Approximate values: calculated results with some random noise added.

Applied to R-3m Ba2NF(0001)/I4/mmm Ca4As2O(101), approximate r²SCAN+rVV10 with HSE06 band edges gives the conduction band offset Ec(Ba2NF) − Ec(Ca4As2O) as -0.69 eV.
Using approximate HSE06, we find that the E(impurity at interface) − E(impurity in bulk Si) for Bi in place of Ge or Si at the interface of Si0.5Ge0.5 on Si(110) (1.19×10¹⁴ per cm²) (remark: the alloy is an ordered stand-in) is about 0.1 eV.
For reference, the approximate r²SCAN+rVV10 with HSE06 band edges conduction band offset Ec(La2SiO5) − Ec(WS2) for P2_1/c La2SiO5(010)/P6_3/mmc WS2(0001) is about 2.93 eV.
We report the approximate r²SCAN+rVV10 with HSE06 band edges conduction band offset Ec(ZnPS3) − Ec(WSe2) for the 2D heterostructure ZnPS3/WSe2 as about 0.30 eV.
